VN (100)/monolayer MoSe2 contact by ML-r2SCAN+rVV10 with HSE06 band edges (remark: this method failed a lab check) -> electron barrier 0.34 eV
TiN (001) in contact with YVO4 (100) by ML-r2SCAN+rVV10 with HSE06 band edges -> electron barrier 0.15 eV
Li9Mn10O20 [P1, No. 1] by ML-r2SCAN+U -> bulk modulus 108 GPa
InLa4S3 [P21, No. 4] by ML-DFT (r2SCAN) -> resistivity at 300 K 76 μΩ cm